Neural-network predictions (not first-principles results)

With ML-r²SCAN+rVV10, we obtain for the (101) orthorhombic Ca3AlAs3 surface (Pnma, no. 62) (from the bulk band edges) an E_vac − E_VBM of 3.0 eV.
With ML-HSE06, we obtain for the (11-1) monoclinic CsCuWS4 surface (P21/m, no. 11) (from the bulk band edges) an E_vac − E_VBM of 5.6 eV.
With ML-HSE06, we obtain for the (10-10) hexagonal SrAgSb surface (P63mc, no. 186) (from the bulk band edges) an E_vac − E_VBM of 2.6 eV.
With ML-r²SCAN, we obtain for the (010) monoclinic NiTi2NbN5 surface (Cc, no. 9) (from the bulk band edges) an E_vac − E_VBM of 4.9 eV.
With ML-r²SCAN+U, we obtain for the (42-1) surface of TiCoF5 (C2/c) (from the bulk band edges) an E_vac − E_VBM of 6.1 eV.
With ML-r²SCAN, we obtain for the (001) orthorhombic BaCu2O3 surface (Cmmm, no. 65) (from the bulk band edges) an E_vac − E_VBM of 1.9 eV.
Calculations on the (110) surface of AlGaSb2 (I-42d) (from the bulk band edges) with ML-r²SCAN+rVV10 yield an E_vac − E_VBM of 4.9 eV.
Calculations on the (22-1) monoclinic CuTh2Nb3O12 surface (C2/c, no. 15) (from the bulk band edges) with ML-HSE06 yield an E_vac − E_VBM of 6.2 eV.
Calculations on the (001) surface of Li3Sr2NbN4 (C2/c) (from the bulk band edges) with ML-r²SCAN yield an E_vac − E_VBM of 3.3 eV.
With ML-HSE06, we obtain for the (010) monoclinic BaAgVS4 surface (P21/m, no. 11) (from the bulk band edges) an E_vac − E_VBM of 6.4 eV.
With ML-r²SCAN, we obtain for the (010) surface of Cs3GaO3 (P21/c) (from the bulk band edges) an E_vac − E_VBM of 2.8 eV.
Calculations on the (310) orthorhombic NH4LiSeO4 surface (Pna21, no. 33) (from the bulk band edges) with ML-r²SCAN+U yield an E_vac − E_VBM of 7.1 eV.